Machine-learning estimates, not calculations

estimated HSE06 run on 4H-SiC, complex of Ag replacing a Si atom and substitutional Sr on the Si sublattice finished: binding energy with pair and constituents neutral = 0.88 eV
surrogate HSE06 run on α-Al2O3, Be on Al's site next to S on O's site finished: binding energy for E_F pinned at the conduction band's bottom = 0.65 eV
ML-predicted HSE06 run on monoclinic HfO2, nearest-neighbor pair of Lu at a Hf site and a B_Hf substitution finished: energy released by the reaction B_Hf(+1) + Lu_Hf(0) → B_Hf–Lu_Hf(+1) = 1.33 eV
estimated HSE06 run on HfZrO4 in Pc, germanium replacing a zirconium atom next to sodium substituting for hafnium, an ordered alloy finished: binding energy at E_F = the conduction band's bottom = -0.55 eV
ML-predicted HSE06 run on monoclinic ZrO2, Cd_Zr-Cl_i complex finished: pair binding energy for a Fermi level at mid-gap = 0.89 eV
ML-HSE06 run on c-Si, Cr_i defect in the first coordination shell of a single N atom replacing Si finished: binding energy of the neutral pair = 2.1 eV
estimated HSE06 run on α-quartz SiO2 in P3221, Lu on Si's site next to Na on Si's site finished: complex binding energy, Lu_Si(-1) + Na_Si(0) → Lu_Si–Na_Si(-1) = 2.23 eV
ML-predicted HSE06 run on wurtzite GaN in P63mc, Ta substituting for Ga beside Sr in place of one Ga atom finished: binding energy of the neutral pair = 3.03 eV
ML-predicted HSE06 run on wurtzite AlN, substitutional Sn on the Al site paired with the As-on-N substitution at nearest-neighbour distance finished: binding energy of the +3 complex = -0.9 eV